ML estimates for real and hypothetical materials

crystal; symmetry; theory; E_form [eV atom⁻¹]
Sc8Ni2Rh; C2/m, no. 12; ML-r²SCAN; -0.35